## InS(010)/SrTe(100) interface, fit 2
ML-r2SCAN+rVV10 with HSE06 band edges results
valence band offset of the film with respect to the substrate: -0.7 eV

## polar orthorhombic ZrO2(100)/SrCO3(101) interface
ML-r2SCAN+rVV10 with HSE06 band edges results
valence band offset of the film with respect to the substrate: -0.2 eV

## PbSe(100)/TiO2(112) [I41/amd] interface
ML-r2SCAN+rVV10 with HSE06 band edges results
valence band offset of the film with respect to the substrate: 3.5 eV

## SiC(110) [F-43m]/KI(100) interface
ML-r2SCAN+rVV10 with HSE06 band edges results
valence band offset of the film with respect to the substrate: 0.9 eV

## R-3m Sb2Te2Se(0001) on P63mc AlN(10-10)
ML-r2SCAN+rVV10 with HSE06 band edges results
valence band offset of the film with respect to the substrate: 1.7 eV

## Bi2Al4O9(001)/Ca2Ge(001) interface
ML-r2SCAN+rVV10 with HSE06 band edges results
valence band offset of the film with respect to the substrate: -3.2 eV

## Sr3Ti2O7(001)/AlP(110) interface
ML-r2SCAN+rVV10 with HSE06 band edges results
valence band offset of the film with respect to the substrate: -2.2 eV

## K2PdCl6(111)/NiCl2(0001) interface
ML-r2SCAN+rVV10 with HSE06 band edges results
valence band offset of the film with respect to the substrate: 0.5 eV

## ZnSnP2(110)/Sr2NI(10-11) interface, fit 2
ML-r2SCAN+rVV10 with HSE06 band edges results
valence band offset of the film with respect to the substrate: -0.1 eV

## RbHoSe2(10-11)/ZnAl2S4(100) interface
ML-r2SCAN+rVV10 with HSE06 band edges results
remark: 4f levels left out
valence band offset of the film with respect to the substrate: 1.3 eV

## hexagonal MoTe2(0001)/CdTe(110) interface
ML-r2SCAN+rVV10 with HSE06 band edges results
valence band offset of the film with respect to the substrate: 0.3 eV

## Cmc21 Gd3GaO6(110) on P42/mnm TiO2(110)
ML-r2SCAN+rVV10 with HSE06 band edges results
remark: 4f levels left out
valence band offset of the film with respect to the substrate: 0.2 eV